Surrogate-model predictions

When B on the Hf site next to a Hf vacancy in monoclinic HfO2 is calculated with estimated HSE06, the binding energy in the neutral charge state is 1.34 eV.